# Properties predicted by machine learning for real and hypothetical materials

| formula | theory | remark | effective metal work function [eV] |
|---|---|---|---|
| Ag3Hf/SiO2 interface | ML-r2SCAN meta-GGA | a learned potential made the glass; this method failed a lab check | 3.9 |
| Ti3Tl on amorphous ZrO2 with 4.5 O/nm² between them | ML-r2SCAN meta-GGA | a learned potential made the glass; this method failed a lab check | 3.7 |
| Ba3Tl/SiO2 interface | ML-r2SCAN meta-GGA | a learned potential made the glass; this method failed a lab check | 2.8 |
| crystalline AgIr/HfO2 interface, with 4.5 O/nm² at the interface | ML-r2SCAN meta-GGA | a learned potential made the glass; this method failed a lab check | 5.7 |
| MoTa/HfSiO4 interface, with 2 O/nm² at the interface | ML-r2SCAN meta-GGA | a learned potential made the glass; this method failed a lab check | 4.3 |
| IrRu/Al2O3 interface | ML-r2SCAN meta-GGA | a learned potential made the glass; this method failed a lab check | 4.7 |
| Ni3Al on amorphous ZrO2 | ML-r2SCAN meta-GGA | a learned potential made the glass; this method failed a lab check | 4.2 |
| crystalline SrIr/HfSiO4 interface, with 4.5 O/nm² at the interface | ML-r2SCAN meta-GGA | a learned potential made the glass; this method failed a lab check | 3.8 |
| largely disordered Ba3Al/HfSiO4 interface | ML-r2SCAN meta-GGA | a learned potential made the glass; this method failed a lab check | 3.5 |
| Al3Re/HfSiO4 interface, with 4.5 O/nm² at the interface | ML-r2SCAN meta-GGA | a learned potential made the glass; this method failed a lab check | 4.0 |
| ReMo/SiO2 interface | ML-r2SCAN meta-GGA | a learned potential made the glass; this method failed a lab check | 4.0 |
| Os3Nb/SiO2 interface | ML-r2SCAN meta-GGA | a learned potential made the glass; this method failed a lab check | 4.3 |
| Zr3Y/HfSiO4 interface | ML-r2SCAN meta-GGA | a learned potential made the glass; this method failed a lab check | 3.7 |
| crystalline HfN on amorphous HfO2 | ML-r2SCAN meta-GGA | a learned potential made the glass; this method failed a lab check | 3.5 |
| crystalline TaZrC2/Al2O3 interface, with 4.5 O/nm² at the interface | ML-r2SCAN meta-GGA | a learned potential made the glass; this method failed a lab check | 3.8 |
| MoTa on amorphous HfO2 with 7 O/nm² between them | ML-r2SCAN meta-GGA | a learned potential made the glass; this method failed a lab check | 4.2 |
| crystalline ReTi/ZrO2 interface, with 2 O/nm² at the interface | ML-r2SCAN meta-GGA | a learned potential made the glass; this method failed a lab check | 3.8 |
| Fe3Ir/ZrO2 interface | ML-r2SCAN meta-GGA | a learned potential made the glass; this method failed a lab check | 4.4 |
| largely disordered BaTi/ZrO2 interface | ML-r2SCAN meta-GGA | a learned potential made the glass; this method failed a lab check | 3.5 |
| Co3W/SiO2 interface | ML-r2SCAN meta-GGA | a learned potential made the glass; this method failed a lab check | 4.3 |
| crystalline Ni3Ti on amorphous Al2O3 | ML-r2SCAN meta-GGA | a learned potential made the glass; this method failed a lab check | 4.2 |
| crystalline PtCr/HfO2 interface | ML-r2SCAN meta-GGA | a learned potential made the glass; this method failed a lab check | 4.6 |
| crystalline W3La/ZrO2 interface | ML-r2SCAN meta-GGA | a learned potential made the glass; this method failed a lab check | 3.6 |
| largely disordered Mg3Nb on amorphous HfO2 with 7 O/nm² between them | ML-r2SCAN meta-GGA | a learned potential made the glass; this method failed a lab check | 3.4 |